Surrogate-model predictions for real and hypothetical materials.

We ran ML-r2SCAN meta-GGA on orthorhombic ordered Sr0.5Ca0.5Zn5 (space group Pmmm, No. 47) and found that its imaginary part of the dielectric constant due to interband transitions at 1.25 eV is 18.8.

When Tm2O2(GeN2) (space group P-3m1) is calculated with ML-r2SCAN meta-GGA, the bulk modulus (K) is 176 GPa.

We ran ML-r2SCAN meta-GGA on Ba3Ga8 (space group Immm) and found that its ρ_0 × λ is 28.7 ×10⁻¹⁶ Ω m².

We ran ML-r2SCAN+SOC on ScHBrCl (space group P63mc) and found that its spin splitting ΔE_VB is 56.20 meV.

When orthorhombic Sr4Ta2MnNi2Pd10 (space group Pmmn, No. 59) is calculated with ML-r2SCAN meta-GGA, the imaginary part of the dielectric constant due to interband transitions at 3 eV is 12.7.

We ran ML-r2SCAN+rVV10 on the (11-2) surface of BaAgScSe3 (space group P21/m) (from the bulk band edges) and found that its electron affinity (EA) is 3.54 eV.

We ran ML-r2SCAN+rVV10 on a (010)-oriented surface of orthorhombic SrGa2Se4 (space group Cccm, No. 66) and found that its predicted energy gap at the surface is 2.18 eV.

We ran ML-HSE06 hybrid DFT on the (110) surface of Sr2(Se2O5)(SeO3) (space group P-1) (from the bulk band edges) and found that its electron affinity (EA) is 1.85 eV.